Surrogate-model predictions

polar orthorhombic HfO₂ (Pca2₁), Feᵢ migration, +2 charge state / ML-predicted r2SCAN / migration barrier 2.73 eV
c-BN, lithium–oxygen complex (Liᵢ–O_{N}) / ML-estimated HSE06 (remark: shallow levels aren't counted) / (2+/1+) level relative to the valence band maximum 3.62 eV
diamond-cubic C (Fd-3m), Beᵢ migration, +2 charge state / ML-r2SCAN / migration barrier 1.12 eV
corundum Al₂O₃ (R-3c), Va_{O}-mediated Si_{O} diffusion, -2 charge state / ML-HSE06 / migration barrier 5.08 eV
diamond cubic Si (Fd-3m), zinc–titanium complex (ZnSi–TiSi) / ML-predicted HSE06 (remark: shallow levels aren't counted) / (0/1−) level relative to the valence band maximum 0.49 eV
3C-SiC (F-43m), Wᵢ migration, +2 charge state / ML-predicted r2SCAN / migration barrier 1.81 eV
monoclinic ZrO₂ (P2₁/c), interstitial vanadium diffusion, +1 charge state / ML-r2SCAN / migration barrier 2.63 eV
wurtzite GaN (P6₃mc), Moᵢ migration, +4 charge state / ML-predicted r2SCAN / migration barrier 1.66 eV
bulk 2H-WSe₂ (P6₃/mmc), Hᵢ migration, -1 charge state / ML-HSE06 / migration barrier 0.72 eV
alpha-quartz SiO₂, carbon–oxygen complex (Cᵢ–O_{Si}) / ML-estimated HSE06 (remark: shallow levels aren't counted) / (1−/2−) level relative to the valence band maximum 6.67 eV
bixbyite In₂O₃ (Ia-3), Va_{O}-mediated P_{O} diffusion, +1 charge state / estimated r2SCAN / migration barrier 2.23 eV
zinc-blende Si₀.₅Ge₀.₅, phosphorus–indium complex (PGe–InSi), ordered mixed crystal / ML-predicted HSE06 / binding energy of the complex (> 0 is attractive) for neutral pair from neutral constituents 1.88 eV
2H-MoS₂, cobalt–molybdenum complex (Coᵢ–Mo_{S}) / surrogate HSE06 / binding energy of the complex (> 0 is attractive) for EF at the CBM 0.22 eV
rhombohedral AlLaO₃ (R-3c), Geᵢ migration, +2 charge state / estimated r2SCAN / migration barrier 1.59 eV
β-Ga₂O₃ (C2/m), Feᵢ migration, +1 charge state / surrogate r2SCAN / migration barrier 0.11 eV
rutile SnO₂, zirconium–silver complex (ZrSn–AgSn) / ML-estimated HSE06 / binding energy of the complex (> 0 is attractive) for Ag_{Sn}⁰ + Zr_{Sn}⁰ → (Ag_{Sn}-Zr_{Sn})⁰ 0.46 eV